These calculated values have been blurred a little, so none is exact.

As for a vacancy of As next to a vacancy of B in cubic BAs (F-43m) (remark: v_As–v_B can rearrange into a lower defect; v_As(0) can rearrange into a lower defect), the binding energy (positive if they attract) (between neutral defects) with approximate hybrid DFT (HSE06) comes out at about 3.05 eV.
Entry for a pair made of a zinc dopant on an aluminum site and an oxygen dopant on a nitrogen site (ZnAl–ON) in aluminum nitride (AlN): approximate hybrid DFT (HSE06) binding energy (positive if they attract) (between neutral defects) = 5.5 eV.
Next is a pair made of a gallium interstitial and a manganese dopant on a gallium site (Ga_i–Mn_Ga) in gallium nitride (GaN) (remark: Mn_Ga–Ga_i(+1) has rearranged away from the named sites), where approximate hybrid DFT (HSE06) puts the binding energy (positive if they attract) (between neutral defects) at about 3.35 eV.
For a system consisting of a pair made of a silicon interstitial and aluminum on a lattice site (Si_i–Al_Si) in Si (remark: Al_Si–Si_i(+1) has rearranged away from the named sites), the approximate hybrid DFT (HSE06) binding energy (positive if they attract) (between neutral defects) is about 1.9 eV.
For the binding energy (positive if they attract) (between neutral defects) of a pair made of an interstitial hydrogen atom and a phosphorus dopant on a sulfur site (H_i–P_S) in 2H-MoS2 (#194), approximate hybrid DFT (HSE06) yields about 2.17 eV.
The binding energy (positive if they attract) (between neutral defects) obtained with approximate hybrid DFT (HSE06) for a pair made of an interstitial oxygen atom and arsenic on a lattice site (O_i–As_Si) in Si is about 0.2 eV.
The entry for a pair made of a tellurium vacancy and a sodium dopant on a cadmium site (VTe–NaCd) in cadmium telluride (CdTe) records the approximate hybrid DFT (HSE06) binding energy (positive if they attract) (between neutral defects) as 1.57 eV.
For a system consisting of a pair made of an interstitial lithium atom and a carbon dopant on an oxygen site (Li_i–C_O) in baddeleyite-type HfO2, the approximate hybrid DFT (HSE06) binding energy (positive if they attract) (between neutral defects) is about 3.16 eV.
The approximate hybrid DFT (HSE06) result for the binding energy (positive if they attract) (between neutral defects) of a pair made of an interstitial chlorine atom and selenium on a lattice site (Cl_i–Se_Si) in Si is 1.6 eV.
The entry for a pair made of an interstitial hydrogen atom and tin on a lattice site (H_i–Sn_C) in diamond (C) records the approximate hybrid DFT (HSE06) binding energy (positive if they attract) (between neutral defects) as -0.07 eV.
The approximate hybrid DFT (HSE06) functional places the binding energy (positive if they attract) (between neutral defects) for a pair made of an arsenic vacancy and a boron dopant on a gallium site (VAs–BGa) in gallium arsenide (GaAs) (remark: B_Ga–v_As can rearrange into a lower defect; v_As can rearrange into a lower defect) at about -0.1 eV.
System: a pair made of an oxygen interstitial and a silicon dopant on a lanthanum site (O_i–Si_La) in A-type La2O3; functional: approximate hybrid DFT (HSE06); binding energy (positive if they attract) (between neutral defects): about 2.3 eV.
We report the approximate hybrid DFT (HSE06) binding energy (positive if they attract) (between neutral defects) for Mg on Ti's site next to Na on Sr's site in tetragonal SrTiO3 (I4/mcm) (remark: sensitive to the host's soft mode; the perfect host can distort, which the reference lacks; the host may rearrange around Mg_Ti–Na_Sr(0); the host may rearrange around Mg_Ti(0)) as -0.23 eV.
We report the approximate hybrid DFT (HSE06) binding energy (positive if they attract) (between neutral defects) for a pair made of a lithium dopant on an aluminum site and a hafnium dopant on an aluminum site (LiAl–HfAl) in aluminum nitride (AlN) as 4.77 eV.
Entry for a pair made of an interstitial lithium atom and an iron dopant on a gallium site (Li_i–Fe_Ga) in β-Ga2O3 (#12): approximate hybrid DFT (HSE06) binding energy (positive if they attract) (between neutral defects) = about 0.86 eV.
If you need the binding energy (positive if they attract) (between neutral defects) for W on In's site next to interstitial H in InGaZnO4 (P2/m, an ordered alloy), approximate hybrid DFT (HSE06) gives about 0.62 eV.
In the approximate hybrid DFT (HSE06) description of K on Sn's site next to Na on Sn's site in alpha-SnO (P4/nmm), the binding energy (positive if they attract) (between neutral defects) is about -0.5 eV.
For a pair made of an interstitial oxygen atom and a lattice vacancy (O_i–V_Ge) in Ge, the approximate hybrid DFT (HSE06) binding energy (positive if they attract) (between neutral defects) is 1.11 eV.
